Estimates, from a fitted model

Columns: ML-estimated bulk modulus [GPa]; ML-estimated volume per atom V₀ [Å³/atom]; ML-estimated hardness [GPa]; ML-estimated Debye temperature [K]; ML-estimated thermal conductivity λ [W/(m K)]
Tb3Li3P4 | 68 19.25 4.78 370 2.8
MnRb2Br4 | 15.5 35.1 0.363 140 0.9
Ni0.0577Mg0.9043Al0.098Si0.94O2.989 | 148 10.43 11.1 790 5.8
EuMn0.55Ga0.45O3 | 185 11.56 11.4 430 3.5
B9C2Ga2Nb10 | 250 11.44 13.2 640 25
O2Cl | 10.0 17.34 1.10 190 2.9
Cs3FeTeCl10 | 15.0 30.5 1.04 150 0.57
Li9O4 | 76 8.26 3.43 940 19
K2Se0.9O0.1Br6 | 16.0 31.5 0.76 140 0.52
FeTi6SiC4 | 188 11.69 7.5 700 9
Nb9MoGa | 183 17.54 4.77 310 14
ZnFe1.9Ga0.1O4 | 174 10.66 8.7 540 7.3
orthorhombic SrCaSO (space group Cmcm) | 70 20.1 3.46 370 4.2
Mn4YSb12 | 64 24.0 2.98 260 2.5
YbP0.8As0.2O4 | 143 11.69 8.8 480 4.6
Zr3Sb | 102 22.4 5.4 210 7.3